Properties predicted by machine learning (not first-principles results)

Compound & Space group & Case & Functional & Remark & Result \\
\hline
amorphous Ge14Sb11S75 (at.%) & - & - & ML-HSE06 hybrid DFT & a learned potential made the glass & estimated energy gap excluding band tails 2.69 eV \\
amorphous Si0.58Mg0.42O0.98N0.4 & - & - & ML-r2SCAN meta-GGA & a learned potential made the glass & static dielectric constant 8.0 \\
GeS2 (germanium(IV) sulfide) & Pnnm & (111) surface plane & ML-r2SCAN meta-GGA & - & ionization potential 6.20 eV \\
Zn2SnSiP4 & I-4 & Al-for-Zn substitution & ML-HSE06 hybrid DFT & further charges may be stable & (+1/0) thermodynamic transition level above the valence band edge 1.94 eV \\
CdNi2As2O8 & P-1 & - & ML-r2SCAN+U & without LO-TO splitting & top zone-centre optical mode 881 cm^-1 \\
KCoPt2O6 & P-31m & (10-12) surface & an ML model of the study of adsorption in HSE06 (starting from r2SCAN's structures) & - & HSE06-calculated hydrogen adsorption energy ΔE_H -1.53 eV \\
C11H15N3O3S & P-1 & - & ML-r2SCAN+rVV10 & - & estimated energy band gap 3.07 eV \\
K5Pd7Ca5Te19 & P3m1 & - & ML-GGA-PBEsol & - & formation energy from the elements -0.79 eV/atom \\
Ni20Zn2GaB6 & Fm-3m & - & ML-r2SCAN+rVV10 & - & bulk modulus K 239 GPa \\
C2H8N4O4S2 & P-1 & vacancy on the H sublattice & ML-DD-RSH-CAM & further charges may be stable & (+1/0) thermodynamic transition level above the valence band edge 1.87 eV \\
Ba15SmCa4 & P4/mmm & - & ML-r2SCAN meta-GGA & 4f levels left out & estimated energy band gap 0.00 eV \\
Rh(001) on top of TiO2-ended BaTiO3(001) & - & - & ML-r2SCAN+rVV10 & this method failed a lab check & separation work 2.08 J/m^2 \\
single-layer PtSe2 on a Sn(100) electrode & - & - & ML-r2SCAN+rVV10 & - & work of adhesion W_adh for rigid separation 0.49 J/m^2 \\
LiCaP & F-43m & interstitial P & ML-r2SCAN+rVV10 with HSE06 band edges & further charges may be stable & (+1/0) thermodynamic transition level above the valence band edge 0.89 eV \\
Cs4K2MgZnF12 (110) & Fm-3m & - & ML-RPBE & - & energy of adsorption of CO (GGA-RPBE) -0.72 eV \\
Sc6Ga2Fe (211) & Fm-3m & - & ML-r2SCAN+rVV10 & - & surface energy per unit area 1.59 J/m^2 \\